Approximate values: calculated results with some random noise added.

The electron barrier from the lower sheet into the upper obtained with approximate r2SCAN+rVV10 with HSE06 band edges for 1L-Bi2Te3/1L-GeH is about -1.98 eV.
For 1L-PdSe2/1L-WSe2, the electron barrier from the lower sheet into the upper expected from approximate r2SCAN+rVV10 with HSE06 band edges is 0.2 eV.
In the case of 1L-HfS2/1L-MoSi2N4, the electron barrier from the lower sheet into the upper from approximate r2SCAN+rVV10 with HSE06 band edges is about -1.4 eV.
Result for 1L-InOBr/1L-MgCl2, approximate r2SCAN+rVV10 with HSE06 band edges level, electron barrier from the lower sheet into the upper: -2.88 eV.
As for 1L-HfNI/1L-phosphorene, the electron barrier from the lower sheet into the upper with approximate r2SCAN+rVV10 with HSE06 band edges comes out at about 0.53 eV.
Estimated electron barrier from the lower sheet into the upper for 1L-AlOCl/1L-TeO2 (approximate r2SCAN+rVV10 with HSE06 band edges): 1.82 eV.
If you need the electron barrier from the lower sheet into the upper for SnS2 on SbI3, approximate r2SCAN+rVV10 with HSE06 band edges gives about -1.3 eV.
